Surrogate-model predictions

Formula	Method	Remark	Result
tetragonal YSi2 (103) on top of orthorhombic ScSi (010)	estimated r2SCAN+rVV10	-	work of separation per unit area 1.83 J m-2
hexagonal Nb3Te4 (10-10) on top of cubic PdCu3 (110)	estimated r2SCAN+rVV10	-	work of separation per unit area 2.09 J m-2
tetragonal BaTiO3 (100) on top of tetragonal SnF4 (001)	estimated r2SCAN+rVV10	-	work of separation per unit area 0.66 J m-2
ReB2 (11−20) (rhenium diboride type) covered by W (110)	estimated r2SCAN+rVV10	this method has passed no lab check, and failed one on pairs that react	interface separation energy 5.84 J m-2
tetragonal Ba2ZnN2 (001) on top of chalcopyrite MgGeAs2 (001)	estimated r2SCAN+rVV10	-	work of separation per unit area 1.68 J m-2
monoclinic Ni3Sn4 (001) on top of hexagonal C (0001)	estimated r2SCAN+rVV10	-	work of separation per unit area 0.39 J m-2
orthorhombic Ni3B (011) on top of fcc Cu (100)	estimated r2SCAN+rVV10	-	work of separation per unit area 3.69 J m-2
B2 ErMg (111) on top of CsCl-type TmTl (110)	estimated r2SCAN+rVV10	-	work of separation per unit area 2.07 J m-2
hexagonal Hf2S (10-10) on top of cubic SrF2 (110)	estimated r2SCAN+rVV10	this method failed a lab check: work of separation	work of separation per unit area 0.64 J m-2
Ag(111) on NaTaO3(010) (orthorhombic perovskite structure)	estimated r2SCAN+rVV10	this method failed a lab check: a work of adhesion's change between two substrates	interface separation energy 0.52 J m-2
Pm-3m NiAl(110) on P63mc CdS(10-10)	estimated r2SCAN+rVV10	this method failed a lab check: work of separation	work of separation per unit area 1.17 J m-2
cubic SrHg (111) on top of L12 ThRh3 (100)	estimated r2SCAN+rVV10	-	work of separation per unit area 2.8 J m-2